Calculated results with some random noise added

Crystal & Symmetry & System & Functional & Remark & Result \\
\hline
bixbyite In2O3 & - & C atom occupying an O site next to a vacant O site & approximate HSE06 & C_O–v_O(+6) may not be converged; C_O(+6) may not be converged & complex binding energy with E_F at mid-gap -1.66 eV \\
alpha-Ge & - & complex of a P atom occupying a Ge site and Si in place of one Ge atom & approximate HSE06 & - & binding energy at E_F = the valence band's top 0.04 eV \\
monoclinic HfO2 & - & extra, interstitial copper atom beside indium in place of one hafnium atom & approximate HSE06 & - & binding energy for In_Hf(-1) + Cu_i(+1) → In_Hf–Cu_i(0) 0.66 eV \\
m-ZrO2 & - & vacant O site beside Mg at a Zr site & approximate HSE06 & - & fixed-charge binding energy (q = -1) 0.63 eV \\
InGaZnO4 & P2/m & Hf substituting for In next to an empty Ga lattice site, an ordered alloy & approximate HSE06 & Hf_In–v_Ga can rearrange into a lower defect; the host may rearrange around v_Ga(0); v_Ga can rearrange into a lower defect & neutral-state association energy 1.77 eV \\
α-Al2O3 & - & Zr on the Al site beside a Ti atom occupying an Al site & approximate HSE06 & - & pair binding energy at total charge 0 1.15 eV \\
HfZrO4 & Pc & La_Hf substitutional defect with the V_O defect as its nearest neighbour, an ordered alloy & approximate HSE06 & - & binding energy of the complex formed via La_Hf(-1) + v_O(-2) → La_Hf–v_O(-3) 0.43 eV \\
h-BN & P63/mmc & substitutional Al on the B site as a nearest neighbour of a single B atom replacing N & approximate HSE06 & B_N(+1) may not be converged & energy released by the reaction Al_B(0) + B_N(+1) → Al_B–B_N(+1) 1.74 eV \\